Estimated by a model fitted to DFT

surrogate r²SCAN+rVV10 predicts that Pm-3m TiRu(100) on P63mc CdS(10-10) (remark: this method failed a lab check: work of separation) has a work per unit area to separate the interface into two free surfaces of 1.96 J/m2.

surrogate r²SCAN+rVV10 gives PdTe (0001) on a LaRu2 (111) substrate a work per unit area to separate the interface into two free surfaces of 3.08 J/m2.

surrogate r²SCAN+rVV10 predicts that Cmcm CaPtO3(010) on Cmc21 Sr2Nb2O7(010) has a work per unit area to separate the interface into two free surfaces of 2.05 J/m2.

surrogate r²SCAN+rVV10 gives C2/m NbSb2(10-1) on Fd-3m YRh2(111) a work per unit area to separate the interface into two free surfaces of 2.49 J/m2.

surrogate r²SCAN+rVV10 gives fcc Co (100) on a GaSb (100) substrate (remark: this method failed a lab check: work of separation) a work per unit area to separate the interface into two free surfaces of 2.26 J/m2.

surrogate r²SCAN+rVV10 gives InTaO4 (11-1) on a MnF2 (110) substrate a work per unit area to separate the interface into two free surfaces of 0.76 J/m2.

surrogate r²SCAN+rVV10 predicts that Fm-3m Li3Sb(110) on P-4m2 AlInP2(112) [zincblende (110)] has a work per unit area to separate the interface into two free surfaces of 0.95 J/m2.

surrogate r²SCAN+rVV10 predicts that Imm2 Cu2SnTe3(121) on R-3 ZnSnF6(01-12) (remark: this method failed a lab check: work of separation) has a work per unit area to separate the interface into two free surfaces of 0.52 J/m2.

surrogate r²SCAN+rVV10 gives NbAu2 (10-10) on a hexagonal MoS2 (0001) substrate (remark: this method failed a lab check: work of separation) a work per unit area to separate the interface into two free surfaces of 1.74 J/m2.

surrogate r²SCAN+rVV10 predicts that β-W (110) on a KF (100) substrate (remark: this method failed a lab check: work of separation) has a work per unit area to separate the interface into two free surfaces of 0.66 J/m2.

surrogate r²SCAN+rVV10 gives YGe (001) on a Mo5Si3 (101) substrate a work per unit area to separate the interface into two free surfaces of 2.91 J/m2.

surrogate r²SCAN+rVV10 gives TiSi-terminated Ti5Si3 (10−11) with a TiAl (101) overlayer (remark: this method has passed no lab check, and failed one on pairs that react) a reversible work per unit area to separate the interface into two free surfaces of 3.19 J/m2.

surrogate r²SCAN+rVV10 gives NbSi2 (0001) on a TaO2 (100) substrate a work per unit area to separate the interface into two free surfaces of 1.91 J/m2.

surrogate r²SCAN+rVV10 predicts that Ti3AlC (110) on a SrAgP (10-10) substrate (remark: this method failed a lab check: work of separation) has a work per unit area to separate the interface into two free surfaces of 2.17 J/m2.

surrogate r²SCAN+rVV10 predicts that HfB12 (111) on a Ti3SiC2 (0001) substrate has a work per unit area to separate the interface into two free surfaces of 8.27 J/m2.

surrogate r²SCAN+rVV10 gives Al (110) on a Hf3Te2 (001) substrate a work per unit area to separate the interface into two free surfaces of 0.44 J/m2.

surrogate r²SCAN+rVV10 predicts that LiPd (0001) on a rhombohedral Ga2O3 (0001) substrate (remark: this method failed a lab check: work of separation) has a work per unit area to separate the interface into two free surfaces of 2.67 J/m2.

surrogate r²SCAN+rVV10 gives SrF2 (110) on a GdScO3 (001) substrate a work per unit area to separate the interface into two free surfaces of 1.19 J/m2.

surrogate r²SCAN+rVV10 gives P63/mmc Ti2InN(0001) on Fm-3m LaS(100) a work per unit area to separate the interface into two free surfaces of 1.97 J/m2.

surrogate r²SCAN+rVV10 gives R-3m KLaTe2(10-14) on Fmmm Cs2P3(001) a work per unit area to separate the interface into two free surfaces of 0.19 J/m2.

surrogate r²SCAN+rVV10 predicts that Nb3Au (100) on a Sr3GeO (010) substrate (remark: this method failed a lab check: work of separation) has a work per unit area to separate the interface into two free surfaces of 2.02 J/m2.

surrogate r²SCAN+rVV10 predicts that MgTe2 (100) on a SiO2 (100) [I-42d] substrate has a work per unit area to separate the interface into two free surfaces of 1.72 J/m2.

surrogate r²SCAN+rVV10 gives Ta2B (001) on a ScRh3 (100) substrate a work per unit area to separate the interface into two free surfaces of 6.34 J/m2.

surrogate r²SCAN+rVV10 predicts that TaC (110) with a Li (110) overlayer (remark: this method has passed no lab check, and failed one on pairs that react) has a reversible work per unit area to separate the interface into two free surfaces of 2.88 J/m2.

surrogate r²SCAN+rVV10 predicts that CoSn2 (101) on a SrHBr (001) substrate (remark: this method failed a lab check: work of separation) has a work per unit area to separate the interface into two free surfaces of 0.25 J/m2.

surrogate r²SCAN+rVV10 gives CaBr2 (100) on a HfSiO4 (101) substrate a work per unit area to separate the interface into two free surfaces of 0.87 J/m2.

surrogate r²SCAN+rVV10 gives Nb3Ge (100) on a Cu (111) substrate a work per unit area to separate the interface into two free surfaces of 3.31 J/m2.

surrogate r²SCAN+rVV10 gives HfRu (111) on a BaNbO3 (100) substrate a work per unit area to separate the interface into two free surfaces of 2.63 J/m2.

surrogate r²SCAN+rVV10 predicts that Ho (0001) on a CaAgAs (0001) substrate (remark: this method failed a lab check: work of separation) has a work per unit area to separate the interface into two free surfaces of 1.91 J/m2.

surrogate r²SCAN+rVV10 gives P63/mmc Os(10-10) on P4/mbm YB4(100) a work per unit area to separate the interface into two free surfaces of 3.29 J/m2.

surrogate r²SCAN+rVV10 predicts that NdS (100) on an IrP3 (100) substrate (remark: this method failed a lab check: work of separation) has a work per unit area to separate the interface into two free surfaces of 1.79 J/m2.

surrogate r²SCAN+rVV10 predicts that CuPd(110) on MoSi2(101) (molybdenum disilicide structure) (remark: this method has passed no lab check, and failed one on pairs that react) has a reversible work per unit area to separate the interface into two free surfaces of 3.94 J/m2.